Estimates, from a fitted model

# ML-estimated C13 [GPa]; ML-estimated Debye temperature θ_D [K]; ML-estimated formation enthalpy [eV/atom]
Te2Pt0.9Rh0.1 = 42, 204, -0.29
ZrSnO4 = 150, 551, -2.90
NbCu2 = 100, 381, -0.03
CeCu5Ir = 90, 271, -0.20
CeFe2Si2 = 70, 398, -0.60
InAsS4 = 22, 203, -0.35
LiZnF3 = 59, 464, -2.86
CrCO3 = 90, 650, -1.87
K4H2W3O12 = 19, 225, -2.14
HfTa5GeB4 = 150, 468, -0.76
In6MoO12 = 120, 412, -1.89
Gd2Al4CoSb2 = 54, 293, -0.70
Cd5V3O12F = 80, 348, -2.02
Hf5GeB2 = 90, 341, -0.71
NiIrS3 = 62, 302, -0.48
P-3m1 Mg0.99Mn0.01O2H2 = 8, 574, -1.91
Ti6Zn2O5 = 110, 544, -2.18
SmPbGa = 39, 229, -0.60
CsLaTe2 = 17, 153, -1.68
Ni2TiO4 = 130, 581, -2.13
LaVS4 = 34, 264, -1.50
Er0.03Gd0.97 = 20, 178, -0.08
CdCuSnO4 = 110, 388, -1.45
CaIF = 14, 207, -3.03
Ti0.92Se0.08O1.97 = 130, 619, -3.10
LiYCl4 = 19, 242, -2.45